Surrogate-model predictions

According to ML-estimated HSE06, the Y_Al-F_i pair in corundum (Al2O3) (remark: shallow levels aren't counted) has a 0/-1 level relative to the VBM of 1.88 eV.

At the ML-estimated HSE06 level, the Al_Ga-Cu_i complex in β-Ga2O3 (remark: shallow levels aren't counted) shows a position of the +2/+1 level above the VBM of 1.92 eV.

According to surrogate HSE06, In occupying one Hf site in the first coordination shell of O at an interstitial site in m-HfO2 (remark: shallow levels aren't counted) has a (-1/-3) level measured from the valence band maximum of 2.7 eV.

At the estimated HSE06 level, an extra, interstitial F atom beside C at a N site in wurtzite GaN (remark: shallow levels aren't counted) shows a transition level above valence band (0/-1) of 1.82 eV.

At the surrogate HSE06 level, the first-neighbour pair formed by a single Ni interstitial and the N interstitial in C (Fd-3m) (remark: shallow levels aren't counted) shows a location of ε(+1/0) above the valence band edge of 1.91 eV.

At the ML-predicted HSE06 level, I on O's site next to N on O's site in low quartz (SiO2) (remark: shallow levels aren't counted) shows a thermodynamic +2/+1 level above the valence band of 1.38 eV.

At the surrogate HSE06 level, substitutional Na on the Zn site as a nearest neighbour of the Sr-on-In substitution in InGaZnO4 (P2/m) (an ordered alloy) (remark: shallow levels aren't counted) shows a transition level above valence band (-1/-2) of 0.96 eV.

At the surrogate HSE06 level, a complex of Cu replacing a Hf atom and a Sc atom occupying a Hf site in HfZrO4 (Pc) (an ordered alloy) (remark: shallow levels aren't counted) shows a thermodynamic -3/-4 level above the valence band of 3.08 eV.